Machine-learning estimates, not calculations

1. zinc-blende CSi, N-F pair (N_{i}–F_{Si}): ML-HSE complex binding energy for neutral defects (> 0 is attractive) 3.78 eV
2. diamond cubic Si (Fd-3m), Au on Si's site next to Zn on Si's site: estimated HSE (remark: shallow levels aren't counted) (0/1+) CTL above the VBM 0.14 eV
3. polar orthorhombic HfO2 (No. 29), K-Re pair (K_{i}–Re_{Hf}): ML-estimated HSE complex binding energy for (Re_{Hf}-K_{i})^{4+} from Re_{Hf}^{3+} + K_{i}^{1+} (> 0 is attractive) -0.13 eV
4. MgO (Fm-3m), interstitial F next to interstitial Mn: ML-HSE complex binding energy for (F_{i}-Mn_{i})^{0} from F_{i}^{1-} + Mn_{i}^{1+} (> 0 is attractive) 0.86 eV
5. AsGa (No. 216), vacancy-mediated Lu diffusion on the Ga sublattice, zinc-blende, 3- charge state: ML-predicted r²SCAN migration barrier 2.21 eV
6. zinc-blende GaSb, Ni-Cu pair (Ni_{i}–Cu_{Ga}): ML-HSE (remark: shallow levels aren't counted) (2-/1-) CTL below the CBM 0.37 eV
7. wurtzite GaN, N-Sb pair (N_{i}–Sb_{Ga}): ML-estimated HSE (remark: shallow levels aren't counted) (1+/2+) CTL above the VBM 1.03 eV
8. diamond-cubic Ge, N-Bi pair (N_{i}–Bi_{Ge}): ML-estimated HSE (remark: shallow levels aren't counted) (0/1+) CTL above the VBM 0.15 eV
9. h-BN, Li-Sc pair (Li_{i}–Sc_{B}): ML-HSE complex binding energy for (Sc_{B}-Li_{i})^{0} from Sc_{B}^{0} + Li_{i}^{0} (> 0 is attractive) 2.16 eV
10. alpha-Al2O3, Ni-Mg pair (Ni_{i}–Mg_{Al}): estimated HSE (remark: shallow levels aren't counted) (1-/0) CTL below the CBM 3.23 eV
11. InGaZnO4 (P2/m), Y on In's site next to a vacancy of In, an ordered alloy: estimated HSE (remark: shallow levels aren't counted) (3-/2-) CTL above the VBM 1.51 eV
12. beta-Ga2O3, Sn-Na pair (Sn_{Ga}–Na_{Ga}): ML-estimated HSE complex binding energy for neutral defects (> 0 is attractive) 3.57 eV
13. bixbyite In2O3, vanadium in an interstitial position complexed with a Sr atom occupying an In lattice site: surrogate HSE complex binding energy for (Sr_{In}-vanadium_{i})^{1+} from Sr_{In}^{1-} + vanadium_{i}^{2+} (> 0 is attractive) 1.06 eV
14. HfO4Zr (No. 7), Y-Se pair (Y_{Zr}–Se_{O}), ordered mixed crystal: ML-estimated HSE (remark: shallow levels aren't counted) (3+/5+) CTL above the VBM 0.92 eV
15. N2OSi2 (No. 36), vanadium in an interstitial position complexed with a Sc atom occupying a Si lattice site: ML-predicted HSE complex binding energy for (Sc_{Si}-vanadium_{i})^{1+} from Sc_{Si}^{1-} + vanadium_{i}^{2+} (> 0 is attractive) 2.09 eV
16. baddeleyite (O2Zr), N-Nb pair (N_{i}–Nb_{Zr}): ML-predicted HSE complex binding energy for (Nb_{Zr}-N_{i})^{4+} from Nb_{Zr}^{1+} + N_{i}^{3+} (> 0 is attractive) 0.03 eV
17. C (No. 227), vacancy-mediated Bi diffusion on the C sublattice, diamond-cubic, 2- charge state: surrogate r²SCAN migration barrier 9.52 eV
18. 2H-MoS2 (No. 194), vacancy-Al pair (V_{S}–Al_{Mo}): ML-estimated HSE (remark: shallow levels aren't counted) (3-/2-) CTL above the VBM 1.22 eV
19. wurtzite ZnO (P63mc), Be on Zn's site next to Cl on O's site: ML-predicted HSE complex binding energy for Fermi energy at mid-gap (> 0 is attractive) 0.41 eV
20. SeZn (No. 216), vacancy-mediated C diffusion on the Se sublattice, zinc-blende, 2- charge state: ML-predicted r²SCAN migration barrier 2.32 eV
21. hafnon (HfO4Si), Cu-Si pair (Cu_{i}–Si_{Hf}): ML-estimated HSE (remark: shallow levels aren't counted) (2+/3+) CTL below the CBM 6.94 eV
22. 2H-AlN, vacancy-In pair (V_{N}–In_{Al}): surrogate HSE (remark: shallow levels aren't counted) (1+/2+) CTL below the CBM 4.81 eV
23. antiferrodistortive O3SrTi, Zr-Al pair (Zr_{Ti}–Al_{Ti}): ML-HSE (remark: shallow levels aren't counted) (1-/1+) CTL above the VBM 0.43 eV
24. low quartz (O2Si), Y-Mg pair (Y_{Si}–Mg_{Si}): ML-HSE (remark: shallow levels aren't counted) (1-/0) CTL above the VBM 2.6 eV